These calculated values have been blurred a little, so none is exact

zinc-blende GaP, interstitial Hf atom with charge 0, unpaired electrons: 2 by approximate HSE06 -> migration barrier (in all three dimensions) 1.55 eV
α-Al2O3 [R-3c], Hf_Al-V_Al complex by approximate HSE06 (remark: v_Al can rearrange into a lower defect) -> binding energy (positive if they attract) (Hf_Al(+1) + v_Al(-1) → Hf_Al–v_Al(0)) 2.17 eV
c-Si, complex of substitutional Ga on the Si sublattice and In replacing a Si atom by approximate HSE06 -> binding energy (attraction positive) for Ga_Si(-1) + In_Si(0) + h⁺ → Ga_Si–In_Si(0) 1.07 eV
monoclinic HfO2, complex of a S_O substitution and a N_i interstitial by approximate HSE06 (remark: S_O–N_i(+3) can rearrange into a lower defect; S_O–N_i can rearrange into a lower defect; N_i can rearrange into a lower defect; a level of S_O–N_i may be missing) -> binding energy for S_O(+2) + N_i(+1) → S_O–N_i(+3) 1.29 eV